Please note that all values here are machine-learned estimates of the indicated method's results, not actual calculations or measurements. Some random noise has been added.

What does ML-predicted DFT-HSE06 give for the cluster binding energy (isolated neutral vacancy and dopants minus the neutral cluster) of a vacancy with one Te and three Ge on neighbouring lattice sites in diamond cubic Si? about 3.9 eV.
With exchange and correlation described by ML-predicted DFT-r2SCAN, the relaxed interfacial work of separation for an interface holding a sheet density of 5.7e14 F atoms per cm² between Ba(110) and rock salt-type TiC(110) (remark: not checked against measurements) is about 1.9 J/m^2.
Question: For a pair made of the S interstitial and the Nb interstitial in zinc-blende Si₀.₅Ge₀.₅ (alloy in an ordered configuration), what is the binding energy (positive if they attract) (between neutral defects) in ML-predicted DFT-HSE06? Answer: 0.8 eV.
The interface segregation energy (lowest-energy interface site minus semiconductor bulk site) that ML-predicted DFT-r2SCAN assigns to a substitutional Sn atom where Bi (arsenic type) meets Ge(111) (remark: an idealized interface) is about 0.20 eV.
For the segregation energy (minimum dopant energy over interface sites minus its energy within the semiconductor) of the P_Si substitutional defect at the Si(110) face beneath a layer of IrSi (MnP type) (remark: an idealized interface), ML-predicted DFT-r2SCAN yields about -0.80 eV.
The film-substrate work of separation (including relaxation, with the impurity remaining on the surface where it is more stable) for Cu(001) in contact with shcherbinaite-type V2O5(001) across an interface containing Ti at a coverage of 0.45 ML (remark: this method failed a lab check: a work of adhesion's change between two substrates), according to ML-predicted r2SCAN+rVV10, is about 1.7 J/m^2.
The ML-predicted DFT-r2SCAN result for the segregation energy (final minus initial energy as the dopant leaves the semiconductor interior for the best interface site) of an interstitial Cu atom at the a-Ti0.8Zr0.2O2/Ge(001) interface (remark: an idealized interface; a learned potential made the glass) is -0.6 eV.
As for a cluster of three N substituted next to a vacancy in diamond-cubic Ge (Fd-3m) after capturing a single vanadium interstitial, the attachment energy (one extra neutral interstitial joining a neutral cluster, positive if bound) with ML-predicted DFT-HSE06 comes out at about 3.6 eV.
Question: For a substitutional B atom at the plane of contact between ScGa3 (relaxed from COD 1523115) and Si(110) (remark: an idealized interface), what is the bulk-to-interface transfer energy (dopant energy at the best interface site minus that in the semiconductor) in ML-predicted DFT-r2SCAN? Answer: about -1.3 eV.
The ML-predicted DFT-HSE06 E_b (neutral defects, energy cost of separating the pair) for Ba on Si's site next to S on Ge's site in zinc-blende SiGe (F-43m, an ordered alloy) is about 3.2 eV.
With ML-predicted DFT-r2SCAN, the minimum segregation energy (interface minus semiconductor interior, at the most favourable site) for the Be/Si(110) interface with a single F interstitial (remark: an idealized interface) is -1.9 eV.
For an extra Co atom between lattice sites in the interfacial region of Nb/SiGe(001) (remark: an idealized interface), the interfacial segregation energy (energy at the preferred interface site, taking the semiconductor interior as zero) expected from ML-predicted DFT-r2SCAN is about -2.87 eV.
The short answer is that the ML-predicted DFT-HSE06 E_b (neutral pair from neutral constituents, isolated defects minus complex) for a Ni_La-Mo_La pair in A-lanthanum oxide is 0.85 eV.
With the ML-predicted DFT-HSE06 functional, the binding energy Eb (positive if bound) for neutral defects for a nearest-neighbor C_Ge–Ru_Si pair in zincblende SiGe (F4̄3m, No. 216, ordered mixed crystal) works out to about 0.55 eV.
The ML-predicted DFT-HSE06 data give the binding energy (positive = bound) for neutral pair from neutral constituents for Hf on Si's site next to interstitial N in diamond cubic Si (Fd-3m) as 2.4 eV.
Modelling Au(111) bonded to TiO2-ended cubic perovskite-type SrTiO3(001) with 6.6 atoms/nm² of Al in between (remark: not checked against measurements) with ML-predicted DFT-r2SCAN, one finds that the relaxed adhesion energy (work per area to split the interface, minimized over which surface keeps the impurity) is about 1.4 J/m^2.
With the ML-predicted DFT-HSE06 functional, the binding energy (positive if they attract) (between neutral defects) for a complex of interstitial Zn and interstitial Zn (Znᵢ–Znᵢ) in diamond-cubic germanium (No. 227) works out to about 1.0 eV.
